Surrogate-model predictions

Task: estimate the ML-r2SCAN+rVV10 result for W5Si3 (110) on Th (111).
Answer: work of separation 3.51 J/m²

Q: What does ML-r2SCAN+rVV10 give for YGe3 (001) on MgO (100) (remark: this method failed a lab check: work of separation)?
A: The work of separation is 0.72 J/m².

Q: What does ML-r2SCAN+rVV10 give for Cu (110) on NaCl (110) (remark: this method failed a lab check: work of separation)?
A: The work of separation is 0.59 J/m².

Task: estimate the ML-r2SCAN+rVV10 result for Ti (10-11) on LiF (100) (remark: this method failed a lab check: work of separation).
Answer: work of separation 0.74 J/m²

Q: What does ML-r2SCAN+rVV10 give for WSi2 (001) on Ba4Sb2O (001) (remark: this method failed a lab check: work of separation)?
A: The work of separation is 1.12 J/m².

Q: What does ML-r2SCAN+rVV10 give for P6/mmm YGa2(0001) on Fm-3m La(111)?
A: The work of separation is 2.47 J/m².

Q: What does ML-r2SCAN+rVV10 give for Al (100) on Ca4As2O (101) (remark: this method failed a lab check: work of separation)?
A: The work of separation is 1.01 J/m².

Task: estimate the ML-r2SCAN+rVV10 result for TaB2 (10-11) on CaMg2N2 (0001) (remark: this method failed a lab check: work of separation).
Answer: work of separation 1.41 J/m²

Q: What does ML-r2SCAN+rVV10 give for TiSi2 (010) [Cmcm] on BaSnF6 (10-10) (remark: this method failed a lab check: work of separation)?
A: The work of separation is 1.9 J/m².

Q: What does ML-r2SCAN+rVV10 give for AlGaN2 (100) [wurtzite (11-20)] on HfO2 (010) [Pbca]?
A: The work of separation is 4.82 J/m².

Task: estimate the ML-r2SCAN+rVV10 result for NbC (110) covered by Hf (0001) (remark: this method has passed no lab check, and failed one on pairs that react).
Answer: work of separation 4.96 J/m²

Task: estimate the ML-r2SCAN+rVV10 result for R-3m SrZrN2(10-14) on P-3m1 MgI2(0001).
Answer: work of separation 0.31 J/m²

Q: What does ML-r2SCAN+rVV10 give for Ga (111) on ZrN (100)?
A: The work of separation is 1.57 J/m².

Q: What does ML-r2SCAN+rVV10 give for ErSb (100) on InAs (100) (remark: this method failed a lab check: work of separation)?
A: The work of separation is 1.1 J/m².

Q: What does ML-r2SCAN+rVV10 give for Pnma ZrPtGe(100) on Fm-3m BaO(100) (remark: this method failed a lab check: work of separation)?
A: The work of separation is 2.12 J/m².

Task: estimate the ML-r2SCAN+rVV10 result for Pd (111) on Ni2Si (100).
Answer: work of separation 4.15 J/m²

Task: estimate the ML-r2SCAN+rVV10 result for NbP (001) on TaAs2 (10-1).
Answer: work of separation 3.08 J/m²

Task: estimate the ML-r2SCAN+rVV10 result for CaAg (010) on cubic TaN (100).
Answer: work of separation 1.24 J/m²

Q: What does ML-r2SCAN+rVV10 give for Pm-3m TbZn(100) on P21/m HfSe3(001) (remark: this method failed a lab check: work of separation)?
A: The work of separation is 2.76 J/m².

Q: What does ML-r2SCAN+rVV10 give for Gd2BiO2 (001) on Ir (110)?
A: The work of separation is 3.89 J/m².

Q: What does ML-r2SCAN+rVV10 give for Al-terminated Nb2AlC (0001) covered by Pt (111) (remark: this method has passed no lab check, and failed one on pairs that react)?
A: The work of separation is 5.16 J/m².

Task: estimate the ML-r2SCAN+rVV10 result for Cmcm TiSi2(021) on Pm-3m SrHg(110).
Answer: work of separation 1.78 J/m²

Task: estimate the ML-r2SCAN+rVV10 result for Ni2In3 (10-10) on RbPrSe2 (0001) (remark: this method failed a lab check: work of separation).
Answer: work of separation 0.5 J/m²

Q: What does ML-r2SCAN+rVV10 give for Im-3m V(100) on P63/mmc InSe(0001) (remark: this method failed a lab check: work of separation)?
A: The work of separation is 1.94 J/m².

Task: estimate the ML-r2SCAN+rVV10 result for ZnP2 (001) on c-BN (100).
Answer: work of separation 1.38 J/m²

Q: What does ML-r2SCAN+rVV10 give for Cu2O (111) covered by Pb (001) (remark: this method failed a lab check: a work of adhesion's change between two substrates)?
A: The work of separation is 1.11 J/m².

Q: What does ML-r2SCAN+rVV10 give for baddeleyite-structured ZrO2 (001) covered by RuAl (110) (remark: this method failed a lab check: a work of adhesion's change between two substrates)?
A: The work of separation is 1.81 J/m².

Task: estimate the ML-r2SCAN+rVV10 result for SrMg (100) on V3B4 (110).
Answer: work of separation 2.46 J/m²

Task: estimate the ML-r2SCAN+rVV10 result for LaRh2 (100) on cubic ZnS (100) (remark: this method failed a lab check: work of separation).
Answer: work of separation 2.49 J/m²

Q: What does ML-r2SCAN+rVV10 give for Fm-3m TiC(100) on I4/mmm WSi2(101)?
A: The work of separation is 2.76 J/m².

Q: What does ML-r2SCAN+rVV10 give for P63/mmc Ti3SiC2(0001) on Fm-3m YH2(111)?
A: The work of separation is 2.39 J/m².

Task: estimate the ML-r2SCAN+rVV10 result for Ni3Sn4 (001) on Bi4Se3 (0001).
Answer: work of separation 0.85 J/m²